| compound | space group | system | method | remark | result |
|---|---|---|---|---|---|
| Na₃Li₂IrO₆ | C2/m | - | ML-r2SCAN | - | modulus of rigidity 45 GPa |
| Ta₂MnRu | Fm-3m | - | ML-r2SCAN | - | unscreened plasma frequency 4.4 eV |
| Y6GaS4 | Cmcm | (130) surface | ML-r2SCAN | - | E_ads of OOH (r2SCAN) 1.2 eV |
| Sr₂As₃O₉I | P2₁/c | - | ML-r²SCAN+rVV10 | - | electron band mass 0.5 m₀ |
| DyMn₈Si | Cmcm | - | ML-r2SCAN | - | intrinsic resistivity at 300 K 110 μΩ·cm |
| melt-quenched amorphous In-Si-W-Mg-O (cation ratio In:Si:W:Mg = 83:8:6:3) | - | - | ML-r²SCAN with HSE06's shift | a learned potential made the glass; this method failed a lab check | predicted Tauc band gap 2.7 eV |
| FeNb₁₅O₁₁ | P4/mmm | - | ML-r2SCAN | - | unscreened plasma frequency 3.0 eV |
| monolayer WSSe (Se side down) on TiS2 | - | - | ML-r²SCAN+rVV10 | - | unrelaxed work of adhesion 0.3 J/m² |